ML estimates for real and hypothetical materials.

ML-r2SCAN meta-GGA gives RuGa on Si(001), with segregated Au an interface energy of 0.06 J/m².
ML-r2SCAN meta-GGA gives the SiGe(001)/ZrGe interface an interface energy of 1.23 J/m².